Am2Zr7O16(11-23) in R-3, #148 / ML-r²SCAN / valence band maximum below the vacuum level: 2.92 eV
K2Sc(HF2)Se2 in C2221, (100) surface / ML-r2SCAN+rVV10 / valence band maximum below the vacuum level: 4.40 eV
TlBO3(100) in C2/c, #15 / ML-r2SCAN+rVV10 / valence band maximum below the vacuum level: 6.92 eV
BaTl2F8(11-1) in C2/m, #12 / ML-r²SCAN / valence band maximum below the vacuum level: 8.97 eV